compound  space group  case  functional  remark  result
LaBe2N2  P4/mbm  -  ML-r2SCAN meta-GGA  -  modulus of elasticity in shear 97 GPa
SrGeAs8O12F6  P2/m  -  ML-HSE06 hybrid DFT  -  estimated band gap Eg 4.99 eV
Au3Cu/CdSe (000-1) metal-semiconductor junction  -  -  ML-r2SCAN meta-GGA  -  energy per unit interface area 0.62 J/m2
HfTa2CrPt4  I4/mmm  -  ML-r2SCAN meta-GGA  -  ΔHf -0.74 eV/atom
ordered Ba0.5Sr0.5CeO3  Pmc21  -  ML-HSE06 hybrid DFT  -  estimated band gap Eg 4.24 eV
NbV2O6  P1  (010) surface  ML-r2SCAN meta-GGA  -  valence band maximum below the vacuum level 5.12 eV
cubic InP (110) covered by cubic C (100)  -  -  ML-r2SCAN+rVV10 with HSE06 band edges  -  valence band offset Ev(C) − Ev(InP) 0.09 eV
IrPd3Ru9O20  R3m  -  ML-r2SCAN meta-GGA  without LO-TO splitting  top zone-centre optical mode 683 1/cm